Output of a DFT surrogate for known or invented materials

Within ML-r2SCAN+U and HSE06, ZnMnSiO4 [R-3] is found to have a static permittivity of 7.4.
NaSm2OsO6 [P21/c] was studied in ML-r2SCAN and HSE06, where its static permittivity equals 16.4.
Within ML-r2SCAN, barium cadmium niobate [#70] is found to have a static permittivity of 58.9.
Within ML-r2SCAN+rVV10, SrSnTe2 [#166] is found to have a static permittivity of 60.0.